ML-r2SCAN+rVV10 predicts that Al0.77Sr0.23Ox glass (remark: a learned potential made the glass) has a formation energy of -3.27 eV atom⁻¹.
ML-HSE06 hybrid DFT predicts that CaLi3Sb2 in P4/nbm has a predicted band gap of 0.00 eV.
ML-r2SCAN+rVV10 predicts that bilayer MgIn2Se4 (remark: this method failed a lab check) has an interlayer separation energy of 0.256 J m⁻².
ML-r2SCAN meta-GGA predicts that a neutral chromium vacancy in Cr3Ru2 in P63/mmc (chromium-rich environment) has an E_form of 1.76 eV.
ML-HSE06 + SOC predicts that In0.4375Ga0.5625As0.3125Sb0.6875/In0.625Ga0.375As on GaSb(001) (remark: this method failed a lab check) has a valence band step from In0.625Ga0.375As to In0.4375Ga0.5625As0.3125Sb0.6875 of 0.35 eV.
ML-r2SCAN and r2SCAN+rVV10 gives ordered MgSiSb0.5P1.5 in C2 a static k value of 10.8.
ML-HSE06 + SOC gives GaAs/ZnTe0.5625Se0.4375 (substrate: ZnSe(001)) (remark: this method failed a lab check) a conduction band step from GaAs to ZnSe0.4375Te0.5625 of 0.52 eV.
ML-r2SCAN with HSE06 band edges predicts that Hf on Ca's site in Ca7Hf(BO3)6 in R-3 (in the growth that favours it most) (remark: further charges may be stable) has an E_form (E_F at midgap) of -0.78 eV.
ML-HSE06 hybrid DFT gives HfLi2O12W3 in R-3m a predicted band gap of 4.02 eV.
ML-PBEsol + SOC predicts that BaNbS4 in C2/c has an electron-phonon resistivity at 300 K of 105 μΩ·cm.
ML-r2SCAN+rVV10 predicts that Hf2SbSe2 in C222 has a bulk modulus B_0 of 85 GPa.
ML-r2SCAN+rVV10 predicts that NbTaOx glass (Nb:Ta = 74:26) (remark: a learned potential made the glass) has a mass density of 4.92 g cm⁻³.
ML-GGA-PBEsol gives Fe5Ga2Si in P4/mmm an electron-phonon resistivity at 300 K of 33.2 μΩ·cm.
ML-HSE06 + SOC predicts that Cd0.375Zn0.625S/Al0.5625Ga0.4375As0.9375P0.0625 (substrate: GaAs(110)) (remark: this method failed a lab check) has a valence band step from Al0.5625Ga0.4375As0.9375P0.0625 to Zn0.625Cd0.375S of -1.26 eV.
ML-r2SCAN with HSE06 band edges gives Cd vacancy in CdSiAsP in I212121 (remark: further charges may be stable) an ε(-/0) − E_v of 0.18 eV.
ML-r2SCAN, quasi-harmonic to first order predicts that Bi4Pr2Zn in P-4m2 has a r2SCAN-calculated average linear thermal expansivity at room temperature of 14.3 ppm/°C.
ML-r2SCAN with HSE06 band edges gives indium incorporated on the cadmium sublattice in ordered Zn0.5Cd0.5GeP2 in I-4 (at the allowed chemical potentials that minimize its formation energy) (remark: further charges may be stable) an E_form (E_F at midgap) of 0.20 eV.
ML-r2SCAN meta-GGA gives a solid solution of potassium in rhodium at a temperature of 500 K a grain boundary segregation free energy of -1.75 eV.
ML-r2SCAN meta-GGA predicts that the (210) surface plane of O4Se2TeZn3 in P213 has an IP of 5.74 eV.
ML-r2SCAN meta-GGA gives the (100) surface plane of AuTaZn in P4/nmm a ΔE_CO* (r2SCAN) of -2.07 eV.
ML-r2SCAN meta-GGA predicts that Sr3ZnON2 in P4/mmm has a predicted band gap of 0.91 eV.
ML-r2SCAN meta-GGA predicts that Ba2Be3F30Li20 in Pmc21 has an electron band mass of 0.74 m_e.
ML-r2SCAN+rVV10 with HSE06 band edges gives Fm-3m Au(110) on P21/c Ca3WO6(10-1) (remark: this method failed a lab check) a Schottky barrier height for electrons of 1.64 eV.
ML-r2SCAN on a learned potential's paths gives V(O) migration in CaLa2O4 in Pnma (ion charge: -2, path: the easiest) an E_m of 0.38 eV.